Surrogate-model predictions

Formula  Symmetry  System  Method  Remark  Result
monoclinic hafnium(IV) oxide  No. 14  Fe–S defect pair (Fe_Hf–S_O)  ML-HSE06  -  pair binding energy (energy released on pairing) for Fe_Hf (q = -1) + S_O (q = +6) → (Fe_Hf–S_O) (q = +5) 2.5 eV
elemental silicon-I  -  H–Si defect pair (H_i–Si_i)  estimated HSE06  -  pair binding energy (energy released on pairing) for neutral pair from neutral constituents 2.33 eV
zinc-blende boron nitride  -  migration of the I interstitial, singly positive  estimated HSE06  -  migration barrier 2.58 eV
2H-tungsten(IV) selenide  -  N–Na defect pair (N_Se–Na_W)  surrogate HSE06  shallow levels aren't counted  (0/−) defect level above the top of the valence band 0.47 eV
α-quartz SiO2  P3221  vacancy of Si next to interstitial Fe  estimated HSE06  shallow levels aren't counted  (−/2−) defect level above the top of the valence band 4.87 eV
zinc-blende GaAs  F-43m  Ge on Ga's site next to N on As's site  ML-HSE06  -  pair binding energy (energy released on pairing) for Fermi level in the middle of the gap -0.2 eV
diamond-cubic Ge  Fd-3m  S on Ge's site next to interstitial Li  estimated HSE06  -  pair binding energy (energy released on pairing) for Fermi level at the valence band maximum -0.13 eV
alpha-quartz GeO2  P3121  C on O's site next to Hf on Ge's site  ML-HSE06  -  pair binding energy (energy released on pairing) for C_O (q = 0) + Hf_Ge (q = 0) → (C_O–Hf_Ge) (q = 0) -0.55 eV
wurtzite GaN  P63mc  Hf on Ga's site next to a vacancy of Ga  ML-estimated HSE06  -  pair binding energy (energy released on pairing) for Hf_Ga (q = +1) + V_Ga (q = -2) → (Hf_Ga–V_Ga) (q = -1) 1.49 eV
4H-carborundum  -  Cl–Te defect pair (Cl_C–Te_C)  ML-HSE06  shallow levels aren't counted  (0/−) defect level above the top of the valence band 2.86 eV
monoclinic zirconium(IV) oxide  No. 14  Nb–Ta defect pair (Nb_Zr–Ta_Zr)  ML-estimated HSE06  -  pair binding energy (energy released on pairing) for Fermi level in the middle of the gap -0.1 eV
MgO  Fm-3m  Ca on Mg's site next to Zn on Mg's site  surrogate HSE06  -  pair binding energy (energy released on pairing) for Ca_Mg (q = 0) + Zn_Mg (q = +2) → (Ca_Mg–Zn_Mg) (q = +2) 0.07 eV